Within ML-r2SCAN+rVV10, amorphous Ga–Te (24 at.% Ga and 76 at.% Te) (remark: a learned potential made the glass) is found to have an elastic modulus of 22.7 GPa. the SrZrO3/PbTiO3 heterojunction, strained to PbSnO3 (001) was studied in an ML model of a dielectric-dependent hybrid+SOC (remark: this method failed a lab check), where its conduction band offset (PbTiO3 relative to SrZrO3) equals -2.02 eV. LiMgP [F-43m] was studied in ML-r2SCAN, where its formation enthalpy equals -0.88 eV/atom. Cs10K2Li3Cd4Ir3Cl32 [P-1] was studied in ML-r2SCAN+rVV10, where its electron effective mass m* equals 3.4 m0. Within ML-DD-RSH-CAM, v_N in LaScN2 [P4/nmm] (remark: further charges may be stable) is found to have a trap level E_t − E_v (+1/0) of 1.62 eV. Within ML-r2SCAN, 4H-SiC (000-1) covered by Sc3CoC4 is found to have a specific interface energy γ_i of 1.49 J m-2. Within ML-r2SCAN+rVV10 with HSE06 band edges, Xe (111) [Fm-3m] with a SrTiO3 (110) [Pm-3m] overlayer is found to have a valence band offset (SrTiO3 relative to Xe) of 1.14 eV. the (0001) SiSF8 surface [R3] was studied in ML-r2SCAN, where its valence band maximum below the vacuum level equals 8.94 eV.